Surrogate-model predictions

bixbyite Sc2O3, -1 state of Br in interstitial configuration | ML-estimated r2SCAN | activation energy for migration: 1.69 eV
InP (space group F-43m), interstitial Au diffusion, zinc-blende, charge -1 | estimated r2SCAN | migration energy: 0.74 eV
bixbyite In2O3, nearest-neighbor pair of fluorine in place of one oxygen atom and substitutional chlorine on the oxygen sublattice | ML-predicted HSE06 | binding energy (positive if they attract) (Fermi level at the host's own trapped hole's level): -0.27 eV
CaF2 (space group Fm-3m), complex of the Nb-on-Ca substitution and interstitial Mn at nearest-neighbour separation | estimated HSE06 | binding energy, neutral complex from neutral partners: 1.26 eV
ZnSe (space group F-43m), Al interstitial, q = -1, zinc-blende | estimated r2SCAN | kinetic barrier to long-range diffusion: 0.99 eV
β-Ga2O3 (space group C2/m), interstitial oxygen beside manganese on the gallium site | surrogate HSE06 | binding energy of the pair in charge state -2: 0.49 eV
HfO2, diffusing Cr interstitials, q = +6, polar orthorhombic | ML-estimated r2SCAN | rate-limiting migration barrier: 2.32 eV
α-GaN, nearest-neighbour configuration of Y at a site normally held by Ga and a single Li atom replacing Ga | estimated HSE06 (remark: shallow levels aren't counted) | E(+1/0) − E_VBM: 0.11 eV